Output of a DFT surrogate for materials that may not exist.

Calculations on the neutral point defect Vac(Ga) in hexagonal intermetallic Zr5GaSn3 [P63/mcm] (Ga-rich) with ML-r²SCAN yield an energy of formation of 1.81 eV.

With ML-r2SCAN+rVV10, we obtain for a neutral O vacancy in Na2LiSbO4 [P42/mnm] (O-rich) an energy of formation of 3.51 eV.

Calculations on the neutral point defect Vac(Bi) in monoclinic intermetallic BaAu2Bi2 [P21/m] (Bi-rich) with ML-r2SCAN+rVV10 yield an energy of formation of 0.73 eV.

With ML-r²SCAN, we obtain for the neutral point defect Vac(Se) in monoclinic Sc5SSe5 [C2/m] (Se-rich) an energy of formation of 4.25 eV.